# ML estimates

With ML-r²SCAN+U, we obtain for K4MnO4 (P-1) an energy of formation of -1.70 eV/atom.
With ML-r²SCAN, we obtain for Fe2Ni5Te3PdRh (I4mm) a bulk modulus of 115 GPa.
With ML-HSE06 + spin-orbit coupling, we obtain for the interface of In0.875Ga0.125As0.625P0.375 with ZnTe, pseudomorphic on MgS(001) (remark: this method failed a lab check) an electron barrier from the first layer into the second of 1.05 eV.
With ML-r²SCAN, we obtain for a Ta2WIr(110) slab (Fm-3m, No. 225) an adsorption energy of O by r2SCAN of -2.45 eV.